At the ML-r2SCAN level, MoB₃As₅ in P3m1 (temperature: 300) shows an isotopically pure average lattice thermal conductivity at 300 K (r2SCAN, BTE) of 100 W m⁻¹ K⁻¹.
At the ML-r2SCAN level, CsNb₂As₅PbO₁₅ in C2/c (at 300 K) shows a lattice thermal conductivity κl in the absence of isotopic disorder of 0.85 W m⁻¹ K⁻¹.
At the ML-r2SCAN+U level, BaNi2SeO6 in R3 (at 300 K) shows a lattice thermal conductivity κl in the absence of isotopic disorder of 4.6 W m⁻¹ K⁻¹.
At the ML-r2SCAN+U level, Na₃Li₃Cr₂F₁₂ in Ia3̄d (at 300 K) shows a lattice thermal conductivity κl in the absence of isotopic disorder of 1.74 W m⁻¹ K⁻¹.
At the ML-r2SCAN level, Al₂BiP in I4̄2d shows an isotopically pure average lattice thermal conductivity at 300 K (r2SCAN, BTE) of 20.3 W m⁻¹ K⁻¹.
At the ML-r2SCAN level, LuHfTaN₄ in P2₁/c (at 300 K) shows a lattice thermal conductivity κl in the absence of isotopic disorder of 7.4 W m⁻¹ K⁻¹.
According to ML-r2SCAN+U, Cd₂NiWO₆ in P2₁/c (at 300 K) has a lattice thermal conductivity κl in the absence of isotopic disorder of 3.13 W m⁻¹ K⁻¹.
According to ML-r2SCAN, HgBe2S3 in Fdd2 has an isotopically pure average lattice thermal conductivity at 300 K (r2SCAN, BTE) of 2.99 W m⁻¹ K⁻¹.
At the ML-r2SCAN+U level, Ca₂CrPaO₆ in P2₁/m (at 300 K) shows a lattice thermal conductivity κl in the absence of isotopic disorder of 4.7 W m⁻¹ K⁻¹.
At the ML-r2SCAN level, Y₄Sc₄Mo₃SO₂₄ in P1̄ (at 300 K) shows a lattice thermal conductivity κl in the absence of isotopic disorder of 2.01 W m⁻¹ K⁻¹.
At the ML-r2SCAN+rVV10 level, Mg₂Zn₃TeS₄ in P2₁ (at 300 K) shows a lattice thermal conductivity κl in the absence of isotopic disorder of 8.8 W m⁻¹ K⁻¹.
According to ML-r2SCAN+rVV10, CdBr in P6₃/mmc (temperature: 300) has an isotopically pure average lattice thermal conductivity at 300 K (r2SCAN, BTE) of 1.19 W m⁻¹ K⁻¹.
According to ML-r2SCAN, Na₂LiTaNb₂O₆ in P6₃/mmc has an isotopically pure average lattice thermal conductivity at 300 K (r2SCAN, BTE) of 21.3 W m⁻¹ K⁻¹.
According to ML-r2SCAN, NiF₂ in R3m has an isotopically pure average lattice thermal conductivity at 300 K (r2SCAN, BTE) of 18.3 W m⁻¹ K⁻¹.
According to ML-r2SCAN+U, CuCrTiO₄ in C2/m (at 300 K) has a lattice thermal conductivity κl in the absence of isotopic disorder of 5.0 W m⁻¹ K⁻¹.
At the ML-r2SCAN+rVV10 level, NaB₃As in P3̄m1 (at 300 K) shows a lattice thermal conductivity κl in the absence of isotopic disorder of 15.8 W m⁻¹ K⁻¹.